Rough figures, taken from calculations and perturbed at random.

The E_seg relative to the bulk obtained with approximate HSE06 (VASP, unrelaxed, k points: 4) for As for Ge in plane 3 (site 1, with 4 Ge as neighbours) at a contact of amorphous Ti0.50Ge0.50 on Ge, sample 2 is -0.7 eV.
At the approximate HSE06 with spin–orbit coupling level, the E_seg relative to the bulk for the boron impurity occupying silicon site 4 in plane 2, surrounded by 4 Si, at an amorphous Pt0.50Si0.50 contact on silicon (sample 2) is -0.2 eV.
With exchange and correlation described by approximate r²SCAN (VASP, relaxed), the E_seg relative to the bulk for Se_Si in the film at the a-Ti0.50Si0.50/Si interface (sample 24, site 12, neighbors: 5 Ti, 3 Si) is about -0.9 eV.
The E_seg relative to the bulk obtained with approximate HSE06 (VASP, unrelaxed, k points: 2) for Si-site C at the junction of amorphous Co0.50Si0.50 with Si (sample no. 4, layer 1, site no. 3, local environment: 3 Co, 2 Si) is about 0.5 eV.
For As for Si in plane 2 (site 7, with 2 Ti and 4 Si as neighbours) at a contact of amorphous Ti0.50Si0.50 on Si, wide sample 1, the approximate HSE06 with spin–orbit coupling E_seg relative to the bulk is -0.51 eV.
Entry for Si-site As at the junction of amorphous Ti0.50Si0.50 with Si (sample no. 15, layer 2, site no. 4, local environment: 1 Ti, 4 Si): approximate HSE06 with spin–orbit coupling E_seg relative to the bulk = -0.64 eV.
As for Se for Si in plane 1 (site 3, with 3 Ti and 3 Si as neighbours) at a contact of amorphous Ti0.50Si0.50 on Si, sample 23, the E_seg relative to the bulk with approximate r²SCAN (VASP, relaxed) comes out at about -2.5 eV.
For the indium impurity occupying silicon site 3 in plane 2, surrounded by 4 Si, at an amorphous Ti0.50Si0.50 contact on silicon (sample 21), approximate r²SCAN (VASP, relaxed, spin orbit: False) gives the E_seg relative to the bulk as -0.7 eV.
Approximate r²SCAN (VASP, unrelaxed, k points: 3) predicts the E_seg relative to the bulk for wide model 6 of the a-Ti0.50Si0.50/Si interface with As_Si in plane 4 (site 6, 4 Si in the first shell) to be -0.47 eV.
